Machine-learning estimates, not calculations

| crystal | symmetry | system | theory | remark | result |
|---|---|---|---|---|---|
| germanium | - | Te occupying one Ge site with the P_Ge substitutional defect as its nearest neighbour | ML-HSE06 | shallow levels aren't counted | thermodynamic charge transition level (+2/+1) from the valence band 0.15 eV |
| monoclinic HfO2 | P21/c | I on the O site beside substitutional Ba on the Hf sublattice | ML-HSE06 | shallow levels aren't counted | transition level above valence band (-1/-3) 5.38 eV |
| α-Al2O3 | - | nearest-neighbor pair of a Na atom occupying an Al site and a Ge_Al substitution | ML-HSE06 | - | binding energy associated with Ge_Al(+1) + Na_Al(-1) → Ge_Al–Na_Al(0) 0.83 eV |
| β-Ga2O3 | - | Li at a site normally held by Ga in the first coordination shell of the Cl-on-O substitution | surrogate HSE06 | shallow levels aren't counted | ε(+2/+1) − E_V 0.63 eV |
| diamond cubic Si | Fd-3m | nearest-neighbour pair of interstitial Cr and a single S atom replacing Si | ML-estimated HSE06 | - | stabilization energy of the pair in S_Si(0) + Cr_i(0) → S_Si–Cr_i(0) 1.4 eV |
| rhombohedral YOF | - | La_Y–V_Y complex in the -3 charge state | ML-estimated r2SCAN | - | energy barrier for diffusion (excluding formation) 3.16 eV |
| SiC | F-43m | Au migration by the interstitial mechanism, 3C, charge -1 | ML-predicted r2SCAN | - | migration enthalpy 1.34 eV |
| monoclinic ZrO2 | - | first-neighbour pair formed by an interstitial C atom and Ba at a site normally held by Zr | ML-estimated HSE06 | - | association energy for Ba_Zr(-2) + C_i(+1) → Ba_Zr–C_i(-1) 1 eV |
| hexagonal La2O3 | - | nearest-neighbour pair of O at an interstitial site and the Ag-on-La substitution | ML-estimated HSE06 | - | binding energy (positive if they attract) (Ag_La(0) + O_i(+2) → Ag_La–O_i(+2)) 0.83 eV |
| SnO2 | P42/mnm | S interstitial with charge -2, rutile | estimated r2SCAN | - | migration enthalpy 0.41 eV |
| ZrSiO4 | I41/amd | F_O substitution next to hafnium replacing a silicon atom | ML-HSE06 | - | binding energy (positive if they attract) (between neutral defects) 0.44 eV |
| rhombohedral LaAlO3 | R-3c | Li on Al's site next to interstitial vanadium (V, which isn't a vacancy) | estimated HSE06 | - | association energy (positive if bound) for EF at the CBM 0.24 eV |